Compound, Space group, Theory, Remark, Result
Li₂Sc₂HfS₆, C2/m, ML-HSE06, -, estimated band gap 2.3 eV
"amorphous Si–Sc–Al–O–N (27.7 at.% Si, 7.4 at.% Sc, 1.8 at.% Al, 51.1 at.% O and 12 at.% N)", -, ML-r2SCAN, a learned potential made the glass, estimated gap with tail states 3.4 eV